Formula	Symmetry	Case	Functional	Remark	Result
NbRuBi	F-43m	(110) surface	ML-r2SCAN	-	ΔE_Cl* (r2SCAN) -2.14 eV
Ba0.5Pb0.5HfO3/strontium stannate heterostructure, pseudomorphic on NdScO3(001)	-	-	an ML model of a dielectric-dependent hybrid+SOC	this method failed a lab check	VBO (Ba0.5Pb0.5HfO3 − SrSnO3) 1.17 eV
TlCaGaF6	P-31c	-	ML-HSE06	-	predicted band gap 6.17 eV
nickel diarsenide/InGaP2(001) interface	-	-	ML-r2SCAN with HSE06 band edges	this method failed a lab check	Schottky barrier height for electrons 1.00 eV
ScNi2Ga/boron phosphide (110) interface	-	-	ML-r2SCAN with HSE06 band edges	this method failed a lab check	Schottky barrier height for electrons 1.28 eV
amorphous Ga26Ge6S7Sb15Te46	-	-	ML-HSE06	a learned potential made the glass	predicted band gap excluding tail states 1.61 eV
C11H10Cl2N4OZn	Fdd2	(111) surface, from the bulk band edges	ML-HSE06	-	ionisation energy 7.16 eV
Rb2LiTiCl6	C2/m	-	ML-r2SCAN+U	-	predicted band gap 1.72 eV
Ba2MnS3	Cmcm	-	ML-r2SCAN+rVV10	-	E_form -2.01 eV/atom
Ag2Mg2SeO6	C2/m	-	ML-HSE06	-	predicted band gap 2.48 eV
NiWO4	P-421m	-	ML-r2SCAN	-	modulus of rigidity (G) 88 GPa
Rb3ScSe3	P21/m	-	ML-r2SCAN+rVV10	-	compression modulus 17.2 GPa
Pm-3m CsPbBr3(100) on Fm-3m TaN(100)	-	-	ML-r2SCAN+rVV10	this method failed a lab check	work of separation (WoS) 0.80 J/m^2
a-SiO2 with an Ir3Au overlayer	-	-	ML-r2SCAN	a learned potential made the glass	unrelaxed work of separation 0.26 J/m^2
amorphous As23S35Sb8Si14Te20	-	-	an ML model of a learned potential	-	mass density ρm 3.61 g/cm3
CaCo3Pt2	I4/mmm	-	ML-HSE06	-	predicted band gap 0.00 eV